Machine-learning estimates, not calculations

ML-estimated HSE06 predicts that the S$_{\mathrm{Si}}$–Y$_{\mathrm{Si}}$ center in Si has a binding energy (positive if they attract) (S_Si(0) + Y_Si(-1) → S_Si–Y_Si(-1)) of 1.5 eV.

ML-estimated HSE06 gives the As$_{\mathrm{C}}$–F$_{\mathrm{C}}$ center in 4H-SiC (P6$_3$mc) a binding energy (positive if they attract) (Fermi level at the conduction band's bottom) of 1.71 eV.

surrogate HSE06 predicts that the C$_{\mathrm{Al}}$–Hf$_{\mathrm{Al}}$ center in θ-Al$_2$O$_3$ (C2/m) has a binding energy (positive if they attract) (C_Al(+1) + Hf_Al(+1) → C_Al–Hf_Al(+2)) of 0.12 eV.

ML-predicted HSE06 predicts that the Li$_{\mathrm{i}}$–Li$_{\mathrm{i}}$ center in alpha-quartz SiO$_2$ (P3$_2$21) has a binding energy (positive if they attract) (Li_i(+1) + Li_i(+1) → Li_i–Li_i(+2)) of -1.17 eV.

ML-estimated HSE06 gives the La$_{\mathrm{Zr}}$–W$_{\mathrm{Zr}}$ center in m-ZrO$_2$ a binding energy (positive if they attract) (La_Zr(-1) + W_Zr(+2) → La_Zr–W_Zr(+1)) of 0.67 eV.

ML-predicted HSE06 predicts that the Cl$_{\mathrm{N}}$–O$_{\mathrm{N}}$ center in GaN has a binding energy (positive if they attract) (between neutral defects) of 0.27 eV.

surrogate HSE06 predicts that B on Hf's site next to S on O's site in monoclinic HfO2 (P21/c) has a binding energy (positive if they attract) (B_Hf(-2) + S_O(0) → B_Hf–S_O(-2)) of 1.85 eV.

ML-estimated HSE06 gives the Sn$_{\mathrm{Mo}}$–Fe$_{\mathrm{i}}$ center in molybdenite (MoS$_2$) (P6$_3$/mmc) a binding energy (positive if they attract) (between neutral defects) of 2.58 eV.

ML-estimated HSE06 predicts that Al on In's site next to As on In's site in bixbyite In2O3 (Ia-3) has a binding energy (positive if they attract) (Al_In(0) + As_In(+2) → Al_In–As_In(+2)) of 0.2 eV.

ML-predicted HSE06 predicts that the Li$_{\mathrm{Ga}}$–N$_{\mathrm{i}}$ center in β-Ga$_2$O$_3$ has a binding energy (positive if they attract) (between neutral defects) of 3.52 eV.

surrogate HSE06 predicts that the Ba$_{\mathrm{Hf}}$–Ca$_{\mathrm{Hf}}$ center in HfZrO$_4$ (Pc) (ordered alloy) has a binding energy (positive if they attract) (Ba_Hf(0) + Ca_Hf(-2) → Ba_Hf–Ca_Hf(-2)) of 0.52 eV.

ML-predicted HSE06 gives the In$_{\mathrm{Ga}}$–Sr$_{\mathrm{Ga}}$ center in GaAs a binding energy (positive if they attract) (In_Ga(0) + Sr_Ga(+1) → In_Ga–Sr_Ga(+1)) of 0.02 eV.